A fitted model's guesses for real and hypothetical materials:

amorphous Sb71Mo29 oxide
functional: ML-r2SCAN meta-GGA
remark: a learned potential made the glass
static dielectric constant: 16.1

interface between AuSi3 and a-ZrO2
functional: ML-r2SCAN meta-GGA
remark: a learned potential made the glass; this method failed a lab check
effective gate work function φ_m,eff: 3.88 eV

amorphous Ga–Sn–In–O (18.4 at.% Ga, 12 at.% Sn, 7.1 at.% In and 62.4 at.% O)
functional: ML-r²SCAN+rVV10
remark: a learned potential made the glass
E_form: -1.87 eV atom⁻¹

BaReO4Br (Pmn21)
functional: ML-HSE06 hybrid DFT
estimated bandgap: 3.90 eV

DyCu4Al (F-43m)
functional: ML-r2SCAN meta-GGA
remark: 4f levels left out
estimated bandgap: 0.00 eV

CaMgPbSe2O2 (P21/c), (010) surface, from the bulk band edges
functional: ML-HSE06 hybrid DFT
ionization potential: 5.74 eV

trigonal Sm2O2S(0001)/rhombohedral NaLuS2(0001) heterojunction
functional: ML-r²SCAN+rVV10 with HSE06 band edges
remark: 4f levels left out
valence band offset (film relative to the substrate): -1.40 eV

LaCuOS (P4/nmm), N on O's site, in the growth that favours it most
functional: ML-r²SCAN with HSE06 band edges
remark: further charges may be stable
defect formation energy at mid-gap: 2.08 eV